Machine-learning estimates, not calculations

Crystal; Space group; System; Functional; Remark; Result
alpha-Al2O3; R-3c; (Y_{Al} + N_{i}) complex; ML-estimated HSE06; shallow levels aren't counted; (-1/0) thermodynamic transition level above the valence band edge 3.65 eV
rutile GeO2; P42/mnm; (Nb_{Ge} + Va_{Ge}) complex; surrogate HSE06; shallow levels aren't counted; (-2/0) thermodynamic transition level above the valence band edge 1.43 eV